1. TlB(MoO4)2 (P-3m1, No. 164): ML-r2SCAN shifted to the HSE06 gap refractive index at 589 nm (across c) 2.00